Re: ML-estimated lattice parameter a of MgRhNd4 [F-43m]
It's 1.394 nm.
Using PrZrGe3 (P63/mmc)? Its ML-estimated a lattice parameter is 6.8 Å.